Machine-learning estimates, not calculations

estimated HSE06 predicts that the (C_Hf–Cr_i) defect complex in o-HfO2 [Pca21] has a pairing energy (positive means attraction) for C_Hf (q = 0) + Cr_i (q = +4) → (C_Hf–Cr_i) (q = +4) of 2.61 eV.
ML-estimated HSE06 predicts that interstitial S (S_i) diffusion in tetragonal SnO [P4/nmm] (-2 charge state) has a migration barrier of 0.47 eV.
surrogate HSE06 gives the (Nb_Si–Va_O) defect complex in hafnon (HfSiO4) (remark: shallow levels aren't counted) an E(0/+) - E_VBM of 4.28 eV.
estimated HSE06 gives the (C_i–F_i) defect complex in monoclinic ZrO2 (remark: shallow levels aren't counted) an E_CBM - E(−/0) of 1.89 eV.
ML-estimated HSE06 gives the (Ca_Ge–Ga_Ge) defect complex in rutile GeO2 (remark: shallow levels aren't counted) an E(0/+) - E_VBM of 0.39 eV.
estimated HSE06 predicts that the (Mg_Ti–Sn_Ti) defect complex in anatase TiO2 [I41/amd] has a pairing energy (positive means attraction) for neutral defects of 0.15 eV.
estimated HSE06 predicts that the (As_O–Ti_Sc) defect complex in bixbyite Sc2O3 (remark: shallow levels aren't counted) has an E(2−/−) - E_VBM of 5.25 eV.
estimated HSE06 gives interstitial Cd (Cd_i) diffusion in rutile SnO2 [P42/mnm] (+2 charge state) a migration barrier of 0.17 eV.
estimated HSE06 predicts that interstitial Li next to interstitial Ni in rhombohedral LaAlO3 [R-3c] has a pairing energy (positive means attraction) for Li_i (q = +1) + Ni_i (q = +4) → (Li_i–Ni_i) (q = +5) of -0.36 eV.
ML-estimated HSE06 gives the (Ba_Ga–Y_In) defect complex in CuAu-type InGaAs2 (ordered alloy) a pairing energy (positive means attraction) for Ba_Ga (q = 0) + Y_In (q = 0) → (Ba_Ga–Y_In) (q = 0) of 0.01 eV.
estimated HSE06 predicts that the (O_N–Ta_Al) defect complex in wurtzite AlN (remark: shallow levels aren't counted) has an E(0/+) - E_VBM of 4.38 eV.
surrogate HSE06 predicts that the (Ti_Ga–Ti_Ga) defect complex in monoclinic Ga2O3 has a pairing energy (positive means attraction) for neutral defects of 0 eV.
surrogate HSE06 gives the (Ta_Hf–Ti_Hf) defect complex in monoclinic HfZrO4 [Pc] (ordered alloy) (remark: shallow levels aren't counted) an E_CBM - E(2+/3+) of 5.24 eV.
ML-HSE06 predicts that the (P_Ge–N_i) defect complex in Ge-I has a pairing energy (positive means attraction) for neutral defects of 1.12 eV.
estimated HSE06 gives the (S_O–Sb_Ti) defect complex in tetragonal SrTiO3 [I4/mcm] a pairing energy (positive means attraction) for S_O (q = 0) + Sb_Ti (q = +1) → (S_O–Sb_Ti) (q = +1) of -0.02 eV.
ML-predicted HSE06 gives the (In_Ga–N_i) defect complex in zinc-blende GaAs a pairing energy (positive means attraction) for neutral defects of 0.09 eV.
ML-predicted HSE06 gives the (O_P–Ti_Ga) defect complex in zinc-blende GaP [F-43m] (remark: shallow levels aren't counted) an E_CBM - E(2−/−) of 0.01 eV.
surrogate HSE06 gives the (Hf_In–I_O) defect complex in bixbyite In2O3 (remark: shallow levels aren't counted) an E(2+/4+) - E_VBM of 0.28 eV.
ML-predicted HSE06 gives the (Ge_Ga–Si_Sb) defect complex in cubic GaSb a pairing energy (positive means attraction) for neutral defects of 1.1 eV.
ML-estimated HSE06 predicts that a Cr interstitial adjacent to a vanadium interstitial in Si-I has a pairing energy (positive means attraction) for EF at the CBM of 1.11 eV.
estimated HSE06 gives the (Na_Ca–P_Ca) defect complex in cubic CaF2 a pairing energy (positive means attraction) for Na_Ca (q = -1) + P_Ca (q = +3) → (Na_Ca–P_Ca) (q = +2) of 1.37 eV.
estimated HSE06 gives the (Ag_Si–Zr_Si) defect complex in alpha-quartz SiO2 [P3221] a pairing energy (positive means attraction) for Ag_Si (q = +1) + Zr_Si (q = 0) → (Ag_Si–Zr_Si) (q = +1) of 0.69 eV.
estimated HSE06 gives the (W_Si–Cu_i) defect complex in zircon (ZrSiO4) (remark: shallow levels aren't counted) an E(−/+) - E_VBM of 5.1 eV.
ML-predicted HSE06 predicts that the (Ba_B–Na_i) defect complex in zinc-blende BAs has a pairing energy (positive means attraction) for Ba_B (q = +1) + Na_i (q = +1) → (Ba_B–Na_i) (q = +2) of 0.23 eV.
ML-predicted r2SCAN gives interstitial Ca (Ca_i) diffusion in 4H-SiC [P63mc] (+2 charge state) a migration barrier of 2.41 eV.
surrogate HSE06 gives Nb on Y's site next to interstitial Co in cubic Y2O3 [Ia-3] a pairing energy (positive means attraction) for Nb_Y (q = 0) + Co_i (q = -1) → (Nb_Y–Co_i) (q = -1) of 0.63 eV.
surrogate HSE06 gives the (C_N–Na_Si) defect complex in β-Si3N4 [P63/m] a pairing energy (positive means attraction) for C_N (q = +1) + Na_Si (q = 0) → (C_N–Na_Si) (q = +1) of 2.88 eV.
ML-predicted HSE06 gives the (Cl_O–Sc_Al) defect complex in α-Al2O3 [R-3c] (remark: shallow levels aren't counted) an E(2−/−) - E_VBM of 7.95 eV.
ML-estimated HSE06 predicts that the (La_Cu–Va_O) defect complex in cuprite (Cu2O) has a pairing energy (positive means attraction) for La_Cu (q = 0) + Va_O (q = 0) → (La_Cu–Va_O) (q = 0) of 0.55 eV.
ML-predicted HSE06 gives the P–vacancy pair moving on the Zn sublattice in zinc-blende ZnSe [F-43m] (-1 charge state) a migration barrier of 2.09 eV.
ML-estimated HSE06 predicts that the (C_Ga–W_Ga) defect complex in wurtzite GaN [P63mc] (remark: shallow levels aren't counted) has an E(+/2+) - E_VBM of 2.6 eV.
ML-HSE06 predicts that the (Sb_C–Va_C) defect complex in cubic diamond (C) (remark: shallow levels aren't counted) has an E(0/+) - E_VBM of 1.07 eV.